Estimates, from a fitted model

For each compound: ML-estimated direct bandgap [electron-volts]; ML-estimated Debye characteristic temperature [K]; ML-estimated thermal conductivity κ [W/(m K)]; ML-estimated forbidden gap [eV]; ML-estimated incompressibility [GPa]
Cs2NaBiBr4F2 = 4.12 149 0.343 3.00 19.2
NaSrBr3 = 6.20 174 0.74 6.06 21.0
Zn3SeO2 (Cc) = 2.31 347 7.1 2.36 108
Mg3Ga4Se9 = 2.15 232 3.07 2.54 41.5
Rb4TiO4 = 4.41 211 0.94 3.93 34.2
Mg0.8Cd0.2Te = 2.79 181 2.55 2.78 38.7
In0.01Si0.99 = 1.88 594 49.4 1.10 93
Cs2AgBiBr4.84I1.16 = 2.47 132 0.314 2.20 22.0